Q: What does ML-r2SCAN+U give for ZrCu3Sn2O9 (Ibca)?
A: The estimated band-gap energy is 1.94 eV.

Task: estimate the ML-DFT-r2SCAN result for amorphous Si30.7Y5.3La1.9O42.3N19.9 (remark: a learned potential made the glass).
Answer: ε(0) 8.4

Q: What does ML-HSE06 with spin–orbit coupling give for In0.375Ga0.625As/Al0.3125Ga0.6875As on GaAs(001) (remark: this method failed a lab check)?
A: The conduction band offset ΔE_c (positive if lower in In0.375Ga0.625As) is 0.58 eV.

Q: What does ML-DD-RSH-CAM give for a Cl-on-O substitution in MgSeO4 (Cmcm) (remark: further charges may be stable)?
A: The charge-state transition level (0/+) referenced to the VBM is 4.29 eV.

Q: What does ML-DFT-r2SCAN give for Ga3Nb on amorphous Al2O3 (remark: a learned potential made the glass; this method failed a lab check)?
A: The effective work function (EWF) is 4.08 eV.

Task: estimate the ML-DFT-r2SCAN result for Si (111) covered by Ti2Pd, with O segregation.
Answer: interface energy E_int -1.18 J/m²

Task: estimate the ML-r2SCAN+rVV10 on a learned potential's paths result for interstitial P (P_i) diffusion in P4Te3 (R-3m) (path: the easiest).
Answer: migration barrier 0.64 eV

Task: estimate the ML-DFT-r2SCAN result for BiCuS3 (Pnma).
Answer: ΔH_f -0.25 eV per atom